Machine-learning estimates:

ML-r2SCAN+rVV10 with HSE06 band edges predicts that 1L-WSe2/Nb2CS2 (remark: this method failed a lab check) has an electron Schottky barrier of 1.85 eV.